According to ML-r2SCAN+rVV10, the interface between platinum(111) and V-ended 211 MAX-structured vanadium aluminum carbide (0001) has an interface distance d_int of 2.14 angstrom.

At the ML-r2SCAN+rVV10 level, the interface between molybdenum(110) and K2NiF4-structured strontium orthotitanate (001) shows an interface distance d_int of 2.37 angstrom.

According to ML-r2SCAN+rVV10, Ag(001) on Ti-ended Ti2AlC(0001) (211 MAX structure) has an interface distance d_int of 2.32 angstrom.

At the ML-r2SCAN+rVV10 level, the interface between copper(111) and Sr-ended orthorhombic perovskite-structured strontium hafnate (010) shows an interface distance d_int of 2.46 angstrom.

At the ML-r2SCAN+rVV10 level, the interface between platinum(001) and rock salt-structured barium oxide (110) shows an interface distance d_int of 2.28 angstrom.

According to ML-r2SCAN+rVV10, the interface between cerium(111) and delafossite-structured PtCoO2(01−12) has an interface distance d_int of 1.47 angstrom.

According to ML-r2SCAN+rVV10, the interface between lithium(110) and zircon-structured yttrium phosphate (100) has an interface distance d_int of 1.54 angstrom.

According to ML-r2SCAN+rVV10, the interface between titanium(0001) and Sr-ended orthorhombic perovskite-structured strontium stannate (010) has an interface distance d_int of 2.17 angstrom.

According to ML-r2SCAN+rVV10, RuAl(110) on Y2Si2O7(110) (thortveitite structure) has an interface distance d_int of 2.08 angstrom.

According to ML-r2SCAN+rVV10, the interface between cerium(001) and silicon nitride (10−10) (β-silicon nitride type) has an interface distance d_int of 1.96 angstrom.

According to ML-r2SCAN+rVV10, Tl(0001) on Mo2C(101) (ζ-Fe2N structure) has an interface distance d_int of 2.05 angstrom.

At the ML-r2SCAN+rVV10 level, Cu(001) on ZnAl2O4(001) (spinel structure) shows an interface distance d_int of 2.07 angstrom.

According to ML-r2SCAN+rVV10, the interface between lead(001) and Ta-ended ε-Fe2N-structured ditantalum nitride (0001) has an interface distance d_int of 2.36 angstrom.

At the ML-r2SCAN+rVV10 level, the interface between calcium(111) and boron nitride (110) (zinc blende type) shows an interface distance d_int of 2.24 angstrom.

According to ML-r2SCAN+rVV10, the interface between vanadium(110) and MnP-structured nickel monosilicide (111) has an interface distance d_int of 1.70 angstrom.

At the ML-r2SCAN+rVV10 level, the interface between titanium aluminide (101) and scheelite-structured strontium molybdate (112) shows an interface distance d_int of 1.04 angstrom.